| Compound | Space group | System | Theory | Remark | Result |
|---|---|---|---|---|---|
| Mo2GaCsO8 | P-1 | - | ML-DFT (r2SCAN) | - | heat of formation -2.17 eV/atom |
| (10-1) Ga2Sr3As4 surface | C2/c | from the bulk band edges | ML-hybrid DFT (HSE06) | - | ionisation energy 3.73 eV |
| TlCsSiSeS2 | C2/m | - | ML-r2SCAN+rVV10 | - | effective hole mass 1.38 m_e |
| SnO(001) (litharge structure) covered by Re(0001) | - | - | ML-r2SCAN+rVV10 with HSE06 band edges | - | n-type Schottky barrier height -0.17 eV |
| Y2Si2O7(110) (thortveitite structure) covered by Cr(110) | - | - | ML-r2SCAN+rVV10 | this method failed a lab check | ideal work of separation (W_sep) 1.44 J/m^2 |
| Cr2PrB6 | Immm | - | ML-DFT (r2SCAN) | - | plasma energy 3.04 eV |
| PbTe8Se7O32 | P1 | - | ML-DFT (r2SCAN) | - | effective hole mass 5.4 m_e |
| NaBaGe2 | Cmcm | - | ML-DFT (r2SCAN) | - | r2SCAN plasma frequency 2.68 eV |